ML-r2SCAN meta-GGA predicts that a neutral Nb vacancy defect in Nb₃Al [Pm3̄n] (Nb-rich) has an E_f of 2.2 eV. ML-r2SCAN meta-GGA predicts that a neutral O vacancy defect in PdTi₃In₄O₁₄ [Pmna] (O-rich) has an E_f of 1.9 eV.